# Surrogate-model predictions for real and hypothetical materials

At the ML-r²SCAN, quasi-harmonic to first order level, Sc4In2N in Cmmm shows a mean linear thermal expansion at 300 K by r2SCAN of 10.8 10⁻⁶/K.
According to ML-r2SCAN, LaRh2SnSi in P4/nmm has a plasma frequency of 3.90 eV.